ML-r²SCAN+U predicts that tetragonal Cr$_{5}$Mo$_{5}$O$_{50}$V$_{8}$ [I$\bar{4}$] has a high-frequency relative permittivity of 5.13.